Estimates from a network trained on simulations (not simulated directly).

formula; symmetry; method; formation energy [eV/atom]
trigonal GdICl2; P32; ML-r2SCAN+rVV10; -2.29
triclinic Be12Cd3Te10S5; P-1; ML-r2SCAN+rVV10; -0.67
tetragonal FeNi2Ir9; P4/mmm; ML-r²SCAN; 0.01
TlAgTe2; I-42d; ML-r2SCAN+rVV10; -0.13
rhombohedral Mo3V11C12; R-3; ML-r²SCAN; -0.47
monoclinic Ca2HfVO6; C2/m; ML-r2SCAN+U; -3.32
tetragonal Sr2MgPt4Al3; P-4m2; ML-r²SCAN; -1.00
monoclinic Y3Ga4Ge2; C2/m; ML-GGA-PBEsol; -0.74
tetragonal LiCO; I4/mmm; ML-r²SCAN; -1.22
Zn2Ti3O8; Pc; ML-r²SCAN; -2.79
orthorhombic Rb2Ta3Ag5Te4Au2S8; Pmn21; ML-r2SCAN+rVV10; -0.64
monoclinic UV2Te6; C2/m; ML-r2SCAN+rVV10; -0.62